F11 Ni2 Rb2 Sb1 Sr1 in P-1 by ML-r²SCAN+U → G-modulus 21 GPa
Ni1 Pd2 Si3 in P2_1/c by ML-r²SCAN → G-modulus 70 GPa
Co2 Ge5 Hf2 Sc1 in P-31m by ML-r²SCAN → G-modulus 75 GPa
Pt1 Th4 in Pmm2 by ML-r²SCAN → G-modulus 30 GPa
KCu2Al9 in P6/mmm by ML-r²SCAN → G-modulus 38 GPa
AgC6O2N2H5S in P2_1/c by ML-r²SCAN+D4 → G-modulus 7 GPa
Au3 Ga1 Pd6 in P2_1/m by ML-r²SCAN → G-modulus 40 GPa
Nb15N13 in C2/m by ML-r²SCAN → G-modulus 156 GPa